Machine-learning estimates, not calculations

tetragonal BaTe₃(100) deposited on tetragonal BaS₃(100)
functional: ML-estimated r²SCAN+rVV10
work of separation: 0.4 J/m²

trigonal Sc₂C(0001) deposited on hexagonal ZnO(0001)A
functional: ML-estimated r²SCAN+rVV10
remark: this method failed a lab check: work of separation
work of separation: 5.5 J/m²